Estimated by a model fitted to DFT

LaPb3(111) covered by Cu(111) | ML-estimated r2SCAN+rVV10 | work of separation: 2 J/m²
CaMg2Bi2(0001) covered by YCo5(0001) | ML-estimated r2SCAN+rVV10 (remark: this method failed a lab check: work of separation) | work of separation: 2.5 J/m²
P42/m PdS(101) on Pm-3m LaAlO3(110) | ML-estimated r2SCAN+rVV10 | work of separation: 1.3 J/m²
TiB2(0001) covered by ZrGe(001) | ML-estimated r2SCAN+rVV10 | work of separation: 4 J/m²
BaZnOS(110) covered by TaRu(101) | ML-estimated r2SCAN+rVV10 (remark: this method failed a lab check: work of separation) | work of separation: 2.7 J/m²
ZnTe(110) covered by Dy2O2Te(103) | ML-estimated r2SCAN+rVV10 | work of separation: 0.5 J/m²
Ce(111) on ε-TaN-type TaN(10−11) | ML-estimated r2SCAN+rVV10 (remark: this method has passed no lab check, and failed one on pairs that react) | work of separation: 3.5 J/m²
Ba2ZnN2(101) covered by LaH2(111) | ML-estimated r2SCAN+rVV10 (remark: this method failed a lab check: work of separation) | work of separation: 1 J/m²
B6As(01-12) covered by Pt2Ge3(100) | ML-estimated r2SCAN+rVV10 (remark: this method failed a lab check: work of separation) | work of separation: 2.6 J/m²
I41md TaP(101) on P4bm Ba2TiSi2O8(110) | ML-estimated r2SCAN+rVV10 (remark: this method failed a lab check: work of separation) | work of separation: 1.6 J/m²
Pm-3m YbIn(100) on R-3m KLaS2(10-11) | ML-estimated r2SCAN+rVV10 (remark: this method failed a lab check: work of separation) | work of separation: 0.8 J/m²
Bi2Te3(0001) covered by BaZnF4(010) | ML-estimated r2SCAN+rVV10 | work of separation: 0.2 J/m²